| formula | symmetry | system | method | remark | result |
|---|---|---|---|---|---|
| AgAuInAlTe₄ | I4̄ | - | ML-HSE06 | - | estimated band gap 1.0 eV |
| Ni3Tl on amorphous ZrO2 | - | - | ML-r2SCAN | a learned potential made the glass; this method failed a lab check | effective work function 4.1 eV |
| CaGeO₃ | I4₁/a | Geᵢ center, at the allowed chemical potentials that minimize its formation energy | ML-r2SCAN with HSE06 band edges | further charges may be stable | formation energy with Fermi level in mid gap 2.9 eV |
| La₂SrSnO₆ | P2₁/c | - | ML-HSE06 | - | electronic permittivity 3.9 |
| Rb2Ba2Sr4YbBi4As2 | P21/c | - | ML-HSE06 | - | estimated band gap 0.7 eV |
| Pd₈Co₉ | Immm | (001) surface plane | ML-r2SCAN | - | surface energy 1.7 J/m² |
| SmRh₄PdAl₂ | I4mm | - | ML-r2SCAN | - | formation energy -0.8 eV per atom |
| SrZrGeO₅ | C2/c | - | ML-HSE06 | - | estimated band gap 5.5 eV |
| amorphous Si66Al27Ti7 oxynitride with 23% N | - | - | ML-r2SCAN | a learned potential made the glass | estimated gap with tail states 2.4 eV |
| HfGe2 | Cmcm | neutral Hf vacancy, Hf-rich | ML-r2SCAN | - | formation energy 2.4 eV |
| GeSnSe2 | P1 | (-111) surface | an ML model of the study of adsorption in HSE06+D4 (starting from r2SCAN+rVV10's structures) | - | adsorption energy of S by HSE06+D4 0.2 eV |
| TiPd3Mn4 | I4/mmm | - | ML-r2SCAN | - | plasma frequency 3.2 eV |
| B3C17 | R-3 | neutral C vacancy, C-rich | ML-r2SCAN | - | formation energy 3.6 eV |
| amorphous SiO₂-ZnO-ZrO₂ (molar ratio 52:41:7) | - | - | ML-r2SCAN with HSE06's shift | a learned potential made the glass; this method failed a lab check | estimated Tauc gap 4.8 eV |
| Si₁₋ₓGeₓ (x = 0.0625)/Si₁₋ₓGeₓ (x = 0.6875) heterojunction on a (001) Si₀.₇₅Ge₀.₂₅ substrate | - | - | ML-HSE06 + spin-orbit coupling | this method failed a lab check | hole barrier from the first layer into the second -0.6 eV |
| LaRhAs | I4₁md | - | ML-PBEsol | - | shear modulus 34 GPa |
| amorphous Y₂O₃-HfO₂ (molar ratio 49.3:50.7) | - | - | ML-r2SCAN | a learned potential made the glass | static dielectric constant 19 |
| Sc6WO12 | R-3 | (11-20) surface, from the bulk band edges | ML-r2SCAN | - | ionization potential 5.1 eV |
| Sr2CaWO6 | I4/m | - | ML-HSE06 | - | electronic permittivity 3.8 |
| TiPdAs | Pnma | - | ML-r2SCAN | - | plasma frequency 1.7 eV |
| C₁₈H₁₅ClN₂O₂ | P1̄ | (101̄) surface plane | ML-r2SCAN | - | surface energy 0.1 J/m² |
| InₓAl₁₋ₓAs (x = 0.625)/Zn₀.₃₁₂₅Mg₀.₆₈₇₅Se₀.₃₁₂₅Te₀.₆₈₇₅ heterojunction on a (001) GaSb substrate | - | - | ML-HSE06 + spin-orbit coupling | this method failed a lab check | electron barrier from the first layer into the second 1.0 eV |
| BeNi3O4 | Cmmm | - | ML-r2SCAN+U | - | mean electron effective mass 2.2 electron masses |
| SrLi₂Te₂S₆ | P1̄ | - | ML-r2SCAN+rVV10 | - | formation energy -0.8 eV per atom |
| Ca₃Al₁₃Zn₅Ga₃ | P1̄ | - | ML-r2SCAN | - | estimated band gap 0.0 eV |
| Nb₂YO₄ | Fd3̄m | - | ML-r2SCAN, quasi-harmonic to first order | - | mean linear thermal expansion at 300 K by r2SCAN 4 10⁻⁶/K |
| ZnGeSb₂ | P2/m | - | ML-r2SCAN+rVV10 | - | formation energy 0.1 eV per atom |
| TiAl(101) on LaScO3(100) (orthorhombic perovskite structure) | - | - | ML-r2SCAN+rVV10 with HSE06 band edges | - | electron barrier 1.5 eV |
| Mg₂Y in contact with AlSb(001) | - | - | ML-r2SCAN | - | interface energy -0.5 J/m² |
| SrPtGeSi2 | I4mm | - | ML-r2SCAN | - | plasma frequency 4.8 eV |
| β-In0.25Ga1.75O3/β-Al0.25In0.5Ga1.25O3 on β-Al1.5Ga0.5O3(−201) | - | - | an ML model of a dielectric-dependent hybrid + spin-orbit coupling | this method failed a lab check | electron barrier from the first layer into the second 0.0 eV |
| a-Mg₀.₇Y₀.₃O₁.₁₅ gate dielectric on GaN | - | - | ML-r2SCAN with hybrid band edges | a learned potential made the glass; this method failed a lab check | electron barrier 1.1 eV |